Q: What does ML-r2SCAN+rVV10 give for triclinic C$_{14}$H$_7$N$_4$O$_{12}$Rb (P$\bar{1}$, triclinic)?
A: The electron effective mass is 9.2 m0.

Task: estimate the ML-r2SCAN+rVV10 result for monoclinic Na$_3$AgPd$_2$O$_4$ (P2$_1$/m, monoclinic).
Answer: electron effective mass 1.78 m0

Q: What does ML-r2SCAN+rVV10 give for orthorhombic Tl$_2$AgMgBr$_5$ (Cmc2$_1$, orthorhombic)?
A: The electron effective mass is 0.62 m0.

Q: What does ML-r2SCAN meta-GGA give for triclinic Cd$_2$B$_8$O$_{13}$(OH)$_2$ (P$\bar{1}$, triclinic)?
A: The electron effective mass is 0.71 m0.

Task: estimate the ML-r2SCAN+U result for Rb2ZrCr2Bi3F16 (P-1).
Answer: electron effective mass 1.81 m0

Q: What does ML-r2SCAN+rVV10 give for monoclinic Rb$_2$SiS$_3$ (C2/m, monoclinic)?
A: The electron effective mass is 1.10 m0.

Task: estimate the ML-r2SCAN meta-GGA result for trigonal LiCuIn$_2$H$_6$ (P$\bar{3}$m1, trigonal).
Answer: electron effective mass 0.37 m0

Task: estimate the ML-r2SCAN+rVV10 result for triclinic Li$_2$AgThCl$_8$ (P$\bar{1}$, triclinic).
Answer: electron effective mass 8.7 m0